| compound | functional | result |
|---|---|---|
| Si0.90625Sn0.09375/Al0.75Ga0.25As0.6875Sb0.3125 heterostructure on a (110) GaAs substrate | ML-HSE06+SOC | predicted Eg(Si0.90625Sn0.09375) 0.86 eV |
| InAs/Al0.1875Ga0.8125As0.125Sb0.875 heterostructure on a (001) InP substrate | ML-HSE06+SOC | predicted Eg(InAs) 0.321 eV |
| In0.5Al0.0625Ga0.4375As/GaAs0.6875Sb0.3125 heterostructure on a (110) InAs substrate | ML-HSE06+SOC | predicted Eg(In0.5Al0.0625Ga0.4375As) 0.315 eV |
| In0.125Ga0.875As/Hg0.375Zn0.625Se on Si0.4375Ge0.5625(001) | ML-HSE06+SOC | predicted Eg(In0.125Ga0.875As) 1.07 eV |
| AlAs0.8125P0.1875/GaAs0.5Sb0.5 heterostructure on a (001) Al0.9375Ga0.0625Sb substrate | ML-HSE06+SOC | predicted Eg(AlAs0.8125P0.1875) 0.75 eV |
| In0.1875Ga0.8125As0.5625P0.4375/GaAs heterostructure on a (001) In0.625Al0.375P substrate | ML-HSE06+SOC | predicted Eg(In0.1875Ga0.8125As0.5625P0.4375) 1.33 eV |
| In0.3125Ga0.6875P/InP heterostructure on a (110) AlP substrate | ML-HSE06+SOC | predicted Eg(In0.3125Ga0.6875P) 1.76 eV |
| MgS0.9375Te0.0625/GaAs heterostructure on a (110) In0.17Ga0.83As substrate | ML-HSE06+SOC | predicted Eg(MgS0.9375Te0.0625) 3.65 eV |
| In0.6875Ga0.3125As0.5625P0.4375/In0.1875Ga0.8125As0.875Sb0.125 heterostructure on a (001) InP substrate | ML-HSE06+SOC | predicted Eg(In0.6875Ga0.3125As0.5625P0.4375) 0.90 eV |
| In0.125Al0.375Ga0.5N/In0.125Al0.875N heterostructure on a (0001) GaN substrate | ML-HSE06+SOC | predicted Eg(In0.125Al0.375Ga0.5N) 3.33 eV |
| GaAs0.125P0.875/In0.1875Ga0.8125P heterostructure on a (001) GaP substrate | ML-HSE06+SOC | predicted Eg(GaAs0.125P0.875) 2.12 eV |
| In0.5625Ga0.4375As/Zn0.8125Cd0.1875Se heterostructure on a (001) GaAs0.875Sb0.125 substrate | ML-HSE06+SOC | predicted Eg(In0.5625Ga0.4375As) 0.67 eV |